Machine-learning estimates, not calculations

Compound, Theory, Remark, Result
Ti2AlN(0001) [P63/mmc]/CuBSe2(101) [I-42d] junction, ML-predicted r2SCAN+rVV10, this method failed a lab check: work of separation, interface separation energy 2.96 J/m^2
LaCuOSe(102) [P4/nmm]/CuI(110) [F-43m] junction, ML-predicted r2SCAN+rVV10, -, interface separation energy 0.57 J/m^2
V3B4(001) [Immm]/Ag3Sn(100) [Pmmn] junction, ML-predicted r2SCAN+rVV10, -, interface separation energy 2.82 J/m^2
P63/mmc ZrNi3(10-10) on C2/c BiVO4(110), ML-predicted r2SCAN+rVV10, this method failed a lab check: work of separation, interface separation energy 2.14 J/m^2
MoSi2(110) [I4/mmm]/Co2FeAl(111) [Fm-3m] junction, ML-predicted r2SCAN+rVV10, -, interface separation energy 4.13 J/m^2
Zr5Te6(11-20) [P-3m1]/InBi(001) [P4/nmm] junction, ML-predicted r2SCAN+rVV10, -, interface separation energy 1.19 J/m^2
Ta4AlC3(0001) [P63/mmc]/AgScO2(0001) [R-3m] junction, ML-predicted r2SCAN+rVV10, this method failed a lab check: work of separation, interface separation energy 2.46 J/m^2
Fm-3m CoSi2(111) on Fm-3m Rb2PbCl6(111), ML-predicted r2SCAN+rVV10, this method failed a lab check: work of separation, interface separation energy 1.27 J/m^2
TiTc(110) [Pm-3m]/Ta6S(100) [C2/c] junction, ML-predicted r2SCAN+rVV10, -, interface separation energy 4.18 J/m^2
YAg(111) [Pm-3m]/VTc(111) [Pm-3m] junction, ML-predicted r2SCAN+rVV10, -, interface separation energy 3.39 J/m^2
ThNi2(0001) [P6/mmm]/AgAlSe2(101) [I-42d] junction, ML-predicted r2SCAN+rVV10, this method failed a lab check: work of separation, interface separation energy 1.9 J/m^2
CuS(0001) [P63/mmc]/ZrSe2(0001) [P-3m1] junction, ML-predicted r2SCAN+rVV10, this method failed a lab check: work of separation, interface separation energy 0.87 J/m^2
Au(111) [Fm-3m]/Ba3SiO5(110) [I4/mcm] junction, ML-predicted r2SCAN+rVV10, this method failed a lab check: work of separation, interface separation energy 0.94 J/m^2
W(100) [Pm-3n]/CaCN2(11-20) [R-3m] junction, ML-predicted r2SCAN+rVV10, this method failed a lab check: work of separation, interface separation energy 1.38 J/m^2
V(110)/Sr-ended cubic perovskite-structured SrMoO3(001) stack, ML-predicted r2SCAN+rVV10, "this method has passed no lab check, and failed one on pairs that react", work of interfacial separation per unit area 1.79 J/m^2
Sc(0001)/Si-ended caesium chloride-structured RuSi(111) stack, ML-predicted r2SCAN+rVV10, "this method has passed no lab check, and failed one on pairs that react", work of interfacial separation per unit area 3.86 J/m^2
Cmc21 BaZnF4(010) on P4mm PbTiO3(210), ML-predicted r2SCAN+rVV10, -, interface separation energy 0.88 J/m^2
Co2AlSi2(0001) [P-3m1]/As2Te3(100) [C2/m] junction, ML-predicted r2SCAN+rVV10, this method failed a lab check: work of separation, interface separation energy 0.58 J/m^2
ScGe2(021) [Cmcm]/Co2B(211) [I4/mcm] junction, ML-predicted r2SCAN+rVV10, -, interface separation energy 3 J/m^2
InNbO4(110) [P2/c]/CsS(101) [Immm] junction, ML-predicted r2SCAN+rVV10, -, interface separation energy 0.77 J/m^2
Co2AlSi2(01-11) [P-3m1]/TiPtGe(100) [F-43m] junction, ML-predicted r2SCAN+rVV10, this method failed a lab check: work of separation, interface separation energy 2.95 J/m^2
TiW(100) [Fd-3m] [bcc (100)]/HfO2(010) [Pbca] junction, ML-predicted r2SCAN+rVV10, this method failed a lab check: work of separation, interface separation energy 2.66 J/m^2
Fm-3m GeTe(100) on Pm-3m CsPbF3(100), ML-predicted r2SCAN+rVV10, -, interface separation energy 0.31 J/m^2
Pb(001)/rock salt-structured KCl(110) stack, ML-predicted r2SCAN+rVV10, this method failed a lab check: a work of adhesion's change between two substrates, work of interfacial separation per unit area 0.28 J/m^2
Y(0001)/delafossite-structured PdCoO2(01−12) stack, ML-predicted r2SCAN+rVV10, "this method has passed no lab check, and failed one on pairs that react", work of interfacial separation per unit area 3.94 J/m^2
Cu(110) [Fm-3m]/ScAlN2(110) [Pmc21] [wurtzite (10-10)] junction, ML-predicted r2SCAN+rVV10, this method failed a lab check: work of separation, interface separation energy 1.94 J/m^2
La(111)/orthorhombic perovskite-structured NaTaO3(010) stack, ML-predicted r2SCAN+rVV10, this method failed a lab check: a work of adhesion's change between two substrates, work of interfacial separation per unit area 1.15 J/m^2
RuO2(110) [P42/mnm]/TaB(010) [Cmcm] junction, ML-predicted r2SCAN+rVV10, -, interface separation energy 5.29 J/m^2
SiO2(110) [I-42d]/LiOH(001) [P4/nmm] junction, ML-predicted r2SCAN+rVV10, -, interface separation energy 2.08 J/m^2
P4/nmm ThOS(001) on Pbcn Rh2S3(010), ML-predicted r2SCAN+rVV10, -, interface separation energy 0.59 J/m^2
Ir3Si4(100) [Pnma]/Cd(10-10) [P63/mmc] junction, ML-predicted r2SCAN+rVV10, -, interface separation energy 1.98 J/m^2
TiTe2(0001) [P-3m1]/Hf5Si3(0001) [P63/mcm] junction, ML-predicted r2SCAN+rVV10, -, interface separation energy 1.94 J/m^2